Surrogate-model predictions

At the ML-r2SCAN meta-GGA level, Cu interstitial migration in 4H-SiC (q=0) shows a migration barrier of 1.23 eV.
According to ML-predicted r2SCAN meta-GGA, Co interstitial migration in tetragonal ZrO2 (q=+2) has a migration barrier of 2.36 eV.